Please note that all values here are machine-learned estimates of the indicated method's results, not actual calculations or measurements. Some random noise has been added.

Based on ML-estimated hybrid DFT (HSE06), the total binding energy (energy released on assembling the neutral cluster from isolated neutral defects) for a complex of one vacancy and one Be and three C on adjoining lattice sites in diamond cubic Si (Fd-3m) is estimated at 3.0 eV.
According to ML-estimated DFT (r2SCAN), the impurity-modified work of separation for W(110) deposited over 1.1e15 atoms/cm² of O on TaN-terminated ε-Fe2N-type Ta₂N(10-11) (remark: not checked against measurements) equals 1.81 J/m2.
This section concerns B on a host lattice site at an interface site in the PdGe/Si(111) stack (remark: an idealized interface), whose segregation energy (negative when the best interface site is more stable than a site inside the semiconductor) in ML-estimated DFT (r2SCAN) is -0.4 eV.
In this work, the total binding energy (fully separated minus clustered, neutral charge states throughout) for a monovacancy with one Te and one Se substituted in its first shell in germanium at the ML-estimated hybrid DFT (HSE06) level is 4.65 eV.
The ML-estimated r2SCAN+rVV10 result for the relaxed work of separation of Ni(111) on delafossite-type PtCoO₂(01-12) with 7.2 atoms of B per square nanometre trapped beneath the film (remark: this method has passed no lab check, and failed one on pairs that react) is 2.67 J/m2.
The value we adopt for the ML-estimated r2SCAN+rVV10 separation energy per unit area (after relaxation, impurity kept on the side that minimizes the energy) of the interface between Al₃Sc(111) and rhombohedral oxyfluoride-type YOF(0001) containing O at a dose of 1.0e15 cm^-2 (remark: this method failed a lab check: a work of adhesion's change between two substrates) is 0.8 J/m2.
[ML-estimated r2SCAN+rVV10] The relaxed work of separation (impurity left on the energetically preferred surface) for the Ru(0001)/Sr-terminated orthorhombic perovskite-type SrSnO₃(010) stack with H at a coverage of 0.87 ML between the layers (remark: this method failed a lab check: a work of adhesion's change between two substrates) is 1.0 J/m2.
With exchange and correlation described by ML-estimated DFT (r2SCAN), the relaxed separation energy per unit area for Rh(111) deposited over 1/4 ML of Al on rock salt-type VN(001) (remark: not checked against measurements) is 1.60 J/m2.
The predicted relaxed work of separation for MnP-type NiGe(210) covered first with N at an areal density of 14.0 nm^-2 and then with TiN(001) (remark: this method has passed no lab check, and failed one on pairs that react), using ML-estimated r2SCAN+rVV10, is about 0.9 J/m2.
The association energy for neutral defects (positive means attraction) for an O vacancy next to a substitutional Cl impurity at the O site in dicopper oxide (No. 224), according to ML-estimated hybrid DFT (HSE06), is about 0.8 eV.
Modelling Mn on W's site next to interstitial Co in 2H-WSe2 (P63/mmc) with ML-estimated hybrid DFT (HSE06), one finds that the association energy (positive if bound) for neutral pair from neutral constituents is 1.2 eV.
With the ML-estimated hybrid DFT (HSE06) functional, the E_bind (positive if bound) for neutral defects for Ti on Si's site next to vanadium on Si's site in diamond cubic Si (Fd-3m) works out to about 1.4 eV.
For the complex formed when one Mo atom in an interstitial position joins a vacancy whose nearest neighbours include three Zn in Si, ML-estimated hybrid DFT (HSE06) gives the interstitial trapping energy (energy before capture minus energy after, neutral charge states throughout) as 2.2 eV.
For the ScIr₂/Ge(111) interface with interstitial Ru (remark: an idealized interface), the ML-estimated DFT (r2SCAN) dopant segregation energy (best interface site relative to the semiconductor interior, negative if the interface is preferred) is about -3.1 eV.
What does ML-estimated r2SCAN+rVV10 give for the relaxed work of adhesion of the W(110)/SiO₂(0001) (quartz type) boundary decorated with a sheet density of 1.2e15 Al atoms per cm² (remark: this method failed a lab check: a work of adhesion's change between two substrates)? 0.29 J/m2.
This section concerns Be on Si's site next to interstitial W in zinc-blende SiGe (F-43m, an ordered alloy), whose pair binding energy for neutral pair from neutral constituents (energy cost of separating the pair) in ML-estimated hybrid DFT (HSE06) is 2.37 eV.
In the ML-estimated hybrid DFT (HSE06) description of the nearest-neighbour configuration of Bi on the Mo sublattice and an extra Fe atom on the monolayer in ML MoS₂, the association energy (energy released on pairing, with all species neutral) is 3.8 eV.
The predicted dopant segregation energy (best interface site relative to the semiconductor interior, negative if the interface is preferred) for a single Na interstitial at the Si(111) face beneath a layer of Fe₃Si (remark: an idealized interface), using ML-estimated DFT (r2SCAN), is about -1.8 eV.
